Within ML-r²SCAN+rVV10 with HSE06 band edges, a Ti2O3(11-20) [R-3c] contact to La2Hf2O7(110) [Fd-3m] (remark: this method failed a lab check) is found to have an electron barrier height of 1.73 eV.
Within ML-r²SCAN+rVV10, Sb2Te3 monolayer/Os(0001) is found to have a work of adhesion W_adh for rigid separation of 2.02 J/m^2.
Within ML-HSE, NaSnO(NbO4) in No. 15 is found to have a predicted bandgap energy of 4.49 eV.
Within ML-HSE06 with spin–orbit coupling, the In0.4375Ga0.5625As0.25P0.75/InAlAs (In fraction 0.375) heterojunction, coherently strained to (001)-oriented In0.25Al0.75As (remark: this method failed a lab check) is found to have a valence band offset ΔE_v (positive if lower in In0.375Al0.625As) of 0.02 eV.